Estimates for ideal, clean interfaces

TaNi₃(100) covered by HfB₂(101̄1); ML-estimated r2SCAN+rVV10; work of separation (WoS) 4.38 J m-2
Ag₂SiS₃(101̄) covered by CdF₂(111); ML-estimated r2SCAN+rVV10; work of separation (WoS) 0.55 J m-2
P4/mmm FeNi(100) on Pm-3n Cr3Si(100); ML-estimated r2SCAN+rVV10; work of separation (WoS) 4.98 J m-2
CoSi(001)/Pt(111) interface; ML-estimated r2SCAN+rVV10 (remark: this method has passed no lab check, and failed one on pairs that react); interfacial cleavage energy 3.82 J m-2